The numbers that follow are not calculations or measurements: all are machine-learned estimates of what the specified method would give. Some random noise has been added.

If you need the binding energy (energy released when two neutral defects form a neutral pair) for the 1NN complex of Cd on the Zn sublattice with C substituting for S in zinc-blende ZnS, ML-estimated HSE06 gives about 1.0 eV.
[ML-estimated HSE06] The defect-pair binding energy (all species neutral, positive for attraction) for one S atom in an interstitial position paired with interstitial N at nearest-neighbour distance in crystalline InGaZnO4, with Ga and Zn ordered in rows is 3.1 eV.
Estimated binding energy (drop in energy from two distant neutral defects to one neutral pair) for the 1NN complex of one Ta atom in place of a host Si atom with Cl at a site normally held by O in zircon, ZrSiO4 (ML-estimated HSE06): about 1.20 eV.
Method: ML-estimated HSE06; property: neutral binding energy (referenced to the two isolated neutral defects, positive if pairing is favoured); structure: a single Sb atom replacing O in the first coordination shell of an extra Fe atom between lattice sites in rutile GeO2; value: 0.65 eV.
The entry for zinc-blende GaP with the H-on-P substitution sitting right next to a single La atom replacing Ga records the ML-estimated HSE06 complex binding energy (sum of the two neutral formation energies minus that of the neutral pair) as 1.9 eV.
What does ML-estimated HSE06 give for the neutral-state binding energy of Cu at an interstitial site taken up by the As monovacancy in GaAs (F-43m)? 2.0 eV.
This section concerns Sr at a site normally held by Ce and the Hf_i defect on neighbouring sites in CeO2, whose pair dissociation energy (energy needed to split the neutral pair into isolated neutral defects) in ML-estimated HSE06 is about 3.39 eV.
The value we adopt for the ML-estimated HSE06 pair stabilization energy (energy saved by combining two neutral defects into a neutral complex) of the P_Ca substitutional defect immediately neighbouring a single Au atom replacing Ca in fluorite CaF2 is 6.1 eV.
Applied to monolayer WSe2 containing H substituting for Se and a single Pt adatom as nearest neighbours (remark: all defects neutral), ML-estimated HSE06 gives the pair binding energy as 2.94 eV.
ML-estimated HSE06 | a single Al atom replacing Ga immediately neighbouring a vacancy on the Ga sublattice in zinc-blende GaP | binding energy (drop in energy from two distant neutral defects to one neutral pair) | 0.3 eV
For Zn at an interstitial site directly beside an interstitial Cl atom in MgO, the association energy (energy released on pairing, with all species neutral) expected from ML-estimated HSE06 is about 6.99 eV.
Method: ML-estimated HSE06; property: pair stabilization energy (energy saved by combining two neutral defects into a neutral complex); structure: the first-neighbour pair formed by Sn occupying one Mo site and one C atom in place of a host S atom in MoS2 (P63/mmc); value: about 0.9 eV.
ML-estimated HSE06 | a single Ag interstitial and substitutional Sc on the Be site on neighbouring sites in wurtzite BeO (remark: all defects neutral) | defect-defect binding energy | about 0.65 eV
The ML-estimated HSE06 defect-defect binding energy for an interstitial Ti atom directly beside the Ni_i defect in rutile GeO2 (remark: all defects neutral) is about 0.61 eV.
ML-estimated HSE06 predicts the defect-pair binding energy (all species neutral, positive for attraction) for AlN (P63mc) with one Na atom in an interstitial position sitting right next to Se on the N sublattice to be 0.2 eV.
The binding energy (neutral pair relative to its separate neutral parts, positive if bound) that ML-estimated HSE06 assigns to the 1NN complex of Ru at an interstitial site with an extra Fe atom between lattice sites in InP (F-43m) is 1.6 eV.
Within the ML-estimated HSE06 approximation, the pairing energy (isolated neutral defects minus neutral pair, positive if bound) for a pair of adjacent defects in BeO comprising interstitial Ag and the Bi_O substitutional defect takes the value 4.9 eV.
